# Machine-learning estimates for materials that may not exist

FeTi3Nb2O12 (Pmna) by ML-r2SCAN+U -> phonon band center 375 cm^-1
ordered Hg0.5Mg0.5SeO4 (No. 14) by ML-r2SCAN -> phonon band center 389 cm^-1
AgEr(PO4)F (C2/m) by ML-r2SCAN -> phonon band center 393 cm^-1
In5Pb2Te2 (No. 129) by ML-r2SCAN -> phonon band center 70.2 cm^-1
BaScTe2F (No. 123) by ML-r2SCAN -> phonon band center 134 cm^-1
KZn4(BO3)3 (P2/c) by ML-r2SCAN -> phonon band center 474 cm^-1
Nb4Mo2C (No. 227) by ML-r2SCAN -> phonon band center 236 cm^-1
MgCaTeO6 (No. 149) by ML-r2SCAN+U -> phonon band center 391 cm^-1
AgLaSnSe4 (No. 107) by ML-r2SCAN+rVV10 -> phonon band center 117 cm^-1
Ca3Cd12Te4S11 (No. 134) by ML-r2SCAN+rVV10 -> phonon band center 152 cm^-1
LiNaSe (Pnma) by ML-r2SCAN -> phonon band center 194 cm^-1
LiInTe2 (lithium indium telluride) (No. 122) by ML-r2SCAN+rVV10 -> phonon band center 151 cm^-1